Estimates for ideal, clean interfaces

- RuB2 (001)/Sr4P2O (001) interface: ML-predicted r2SCAN+rVV10 (remark: this method failed a lab check: work of separation) work of interfacial separation 2.41 J/m^2
- Zr5Te4 (110)/CuSbS2 (001) interface: ML-predicted r2SCAN+rVV10 (remark: this method failed a lab check: work of separation) work of interfacial separation 0.79 J/m^2
- Fm-3m TbAs(100) on Fm-3m ThGe(100): ML-predicted r2SCAN+rVV10 work of interfacial separation 1.76 J/m^2
- NbGa3 (001)/Co2MnSi (110) interface: ML-predicted r2SCAN+rVV10 work of interfacial separation 3.61 J/m^2